Estimated by a model fitted to DFT

Within estimated HSE06, substitutional Mg on the W sublattice next to an extra, interstitial Na atom in 2H-WSe2 (remark: shallow levels aren't counted) is found to have a ε(+1/0) above the valence band maximum of 0.09 eV.
Within ML-HSE06, the Li interstitial with a single Al atom replacing Sc as its nearest neighbour in C-type Sc2O3 is found to have a binding energy in the neutral charge state of 0.67 eV.
Within ML-HSE06, a nearest-neighbor pair of a V_Hf vacancy and potassium at a hafnium site in polar orthorhombic HfO2 (Pca21) is found to have a pair binding energy for a Fermi level at mid-gap of -0.9 eV.
Li on Zn's site next to S on O's site in InGaZnO4 (P2/m) (an ordered alloy) was studied in surrogate HSE06 (remark: shallow levels aren't counted), where its location of ε(+3/+1) above the valence band edge equals 1.16 eV.
Within ML-estimated r2SCAN, interstitially diffusing Ni, q = +4 in tetragonal SrTiO3 is found to have a migration barrier of 2.21 eV.
Within estimated HSE06, the N_O-V_Zr complex in monoclinic ZrO2 (remark: shallow levels aren't counted) is found to have a E_C − ε(+1/0) of 2.72 eV.
Within ML-estimated HSE06, a complex of a Ta_In substitution and a Ni interstitial in CuAu-type InGaAs2 (an ordered alloy) is found to have a pair binding energy at total charge +1 of 0.2 eV.
The Na_In-Nb_In complex in bixbyite In2O3 (Ia-3) was studied in estimated HSE06, where its energy released by the reaction Na_In(0) + Nb_In(+2) → Na_In–Nb_In(+2) equals 0.6 eV.
Within ML-estimated HSE06, Se at an O site paired with Se on the O site in bixbyite Y2O3 (remark: shallow levels aren't counted) is found to have a +2/0 thermodynamic level (from VBM) of 1.93 eV.
Within ML-r2SCAN, Sr on Ti moving with a neighbouring V_Ti in Ti (P63/mmc) (hcp) is found to have a migration energy of 1.04 eV.
Hf on Ga's site next to interstitial Cr in β-Ga2O3 was studied in estimated HSE06, where its binding energy (positive if they attract) (Hf_Ga(+1) + Cr_i(0) → Hf_Ga–Cr_i(+1)) equals 0.13 eV.
Within ML-predicted r2SCAN, Sb migration by the interstitial mechanism in SnO2 (P42/mnm) (rutile, charge +1) is found to have an energy barrier for diffusion (excluding formation) of 0.92 eV.
Interstitial vanadium adjacent to a sulfur vacancy in molybdenite (MoS₂) (P6₃/mmc, #194) was studied in ML-predicted HSE06 (remark: shallow levels aren't counted), where its (0/-) acceptor level above the valence band equals 1.4 eV.
Within surrogate HSE06, W occupying one Al site as a nearest neighbour of the Sn_Al substitutional defect in sapphire (Al2O3) is found to have a binding energy of the pair in charge state +1 of 0.17 eV.
A nearest-neighbor pair of an extra, interstitial Co atom and P in place of one O atom in A-type La2O3 was studied in ML-HSE06, where its neutral-state association energy equals 2.08 eV.
Within estimated HSE06, N on C's site next to Ru on C's site in 4H-SiC is found to have a complex binding energy for total charge +3 of -0.62 eV.